{"formula": "CdK₂GeO₄", "sg": "I-43m, no. 217", "xc": "ML-r2SCAN meta-GGA", "electronic permittivity": 2.9}
{"formula": "Ag₂ZnGe₃Te₇", "sg": "P2₁, no. 4", "xc": "ML-r2SCANh", "electronic permittivity": 11}
{"formula": "Ce₂N₂S", "sg": "P-3m1, no. 164", "xc": "ML-r2SCAN meta-GGA", "electronic permittivity": 11}
{"formula": "K2NpGeTe4", "sg": "P2/m", "xc": "ML-r2SCAN meta-GGA", "electronic permittivity": 9}
{"formula": "Ga₃In₄Al₃As₁₀", "sg": "Imm2, no. 44", "xc": "ML-r2SCAN meta-GGA", "electronic permittivity by r2SCAN": 11}
{"formula": "NiFe₃La₂S₄O₂₁", "sg": "C2/c, no. 15", "xc": "ML-HSE06 hybrid DFT", "electronic permittivity": 3.4}
{"formula": "Al₂Bi₂Cs₂O₇", "sg": "P-3m1, no. 164", "xc": "ML-r2SCAN meta-GGA", "electronic permittivity by r2SCAN": 3.2}
{"formula": "AlSr₂BaO₄F", "sg": "I4/mcm, no. 140", "xc": "ML-r2SCAN meta-GGA", "electronic permittivity": 3.3}
{"formula": "ZnRaSi₃O₈", "sg": "P-1, no. 2", "xc": "ML-r2SCAN meta-GGA", "electronic permittivity": 2.7}
{"formula": "BiSrSbO₆", "sg": "P312, no. 149", "xc": "ML-r2SCAN meta-GGA", "electronic permittivity by r2SCAN": 3.7}
{"formula": "BiH₆P₃O₆", "sg": "R-3, no. 148", "xc": "ML-r2SCAN+rVV10 and HSE06", "electronic permittivity": 2.8}
{"formula": "Tl₃PS₃", "sg": "R3m, no. 160", "xc": "ML-r2SCAN meta-GGA", "electronic permittivity by r2SCAN": 8}
{"formula": "GaYCa₂Br₂O₄", "sg": "R-3c, no. 167", "xc": "ML-r2SCAN meta-GGA", "electronic permittivity": 3.5}
{"formula": "PdK₂H₂F₈", "sg": "P2₁/c, no. 14", "xc": "ML-r2SCAN meta-GGA", "electronic permittivity": 2.2}
{"formula": "AlGa₅Fe₂P₁₂Ru₃", "sg": "P2₁, no. 4", "xc": "ML-r2SCAN meta-GGA", "electronic permittivity": 17}
{"formula": "CeAl4C4", "sg": "I4/m", "xc": "ML-r2SCAN meta-GGA", "electronic permittivity": 14}
{"formula": "Mg₃Se₂S", "sg": "Cc, no. 9", "xc": "ML-HSE06 hybrid DFT", "electronic permittivity": 4.1}
{"formula": "BaLaAgS3", "sg": "Cmcm", "xc": "ML-HSE06 hybrid DFT", "electronic permittivity": 5.5}
{"formula": "RuPbTeO₆", "sg": "P312, no. 149", "xc": "ML-r2SCAN and HSE06", "electronic permittivity": 5.1}
{"formula": "Ni2H9N4NaO3S", "sg": "P-1", "xc": "ML-r2SCAN and r2SCAN+rVV10", "electronic permittivity": 3.1}
{"formula": "BiRbSe₂", "sg": "Fd-3m, no. 227", "xc": "ML-r2SCAN meta-GGA", "electronic permittivity by r2SCAN": 8}
{"formula": "In₂Ca₄Te₂Se₅", "sg": "P4/mbm, no. 127", "xc": "ML-r2SCAN meta-GGA", "electronic permittivity by r2SCAN": 6.8}
{"formula": "Cd12B2Se9O6", "sg": "P312", "xc": "ML-HSE06 hybrid DFT", "electronic permittivity": 5.3}
{"formula": "FeMnCa₂O₅", "sg": "P-1, no. 2", "xc": "ML-HSE06 hybrid DFT", "electronic permittivity": 4.5}
{"formula": "Ga₄Zn₄Mn₃Ti₂O₂₀", "sg": "Cmc2₁, no. 36", "xc": "ML-r2SCAN meta-GGA", "electronic permittivity by r2SCAN": 5.3}
{"formula": "BeCd₂MgS₄", "sg": "R3m, no. 160", "xc": "ML-r2SCAN meta-GGA", "electronic permittivity by r2SCAN": 4.9}
{"formula": "NbGaSrZnO₆", "sg": "F-43m, no. 216", "xc": "ML-PBE0", "electronic permittivity": 4.3}
{"formula": "bismuth(III) fluoride", "sg": "Cmcm, no. 63", "xc": "ML-HSE06 hybrid DFT", "electronic permittivity": 3.3}
{"formula": "Sn₄AgDy₃As₆S₂₅", "sg": "P6₃, no. 173", "xc": "ML-HSE06 hybrid DFT", "electronic permittivity": 6.1}
{"formula": "Hf2O(AsO4)2", "sg": "C2/m", "xc": "ML-HSE06 hybrid DFT", "electronic permittivity": 3.1}
{"formula": "silver metaantimonate", "sg": "R-3c, no. 167", "xc": "ML-HSE06 hybrid DFT", "electronic permittivity": 4.5}
{"formula": "Ca₇SiPt₆Se₁₆O", "sg": "P2₁, no. 4", "xc": "ML-r2SCAN meta-GGA", "electronic permittivity": 9}